amorphous yttrium tellurium silicon oxide (Te/(Y+Te+Si) = 0.44, Si/(Y+Te+Si) = 0.07); ML-r2SCAN with HSE06's shift (remark: a learned potential made the glass; this method failed a lab check); estimated Tauc gap: 3.9 eV
amorphous S-Ge-Al-Te (17 at.% Ge, 15 at.% Al and 15 at.% Te, balance S); ML-r2SCAN with HSE06's shift (remark: a learned potential made the glass; this method failed a lab check); estimated Tauc gap: 1.5 eV
amorphous Ge17Te44Se39; ML-r2SCAN with HSE06's shift (remark: a learned potential made the glass; this method failed a lab check); estimated Tauc gap: 0.9 eV
amorphous SiZrPON (26.6 at.% Si, 9 at.% Zr, 1.9 at.% P, 36.3 at.% O and 26.3 at.% N); ML-r2SCAN with HSE06's shift (remark: a learned potential made the glass; this method failed a lab check); estimated Tauc gap: 3.9 eV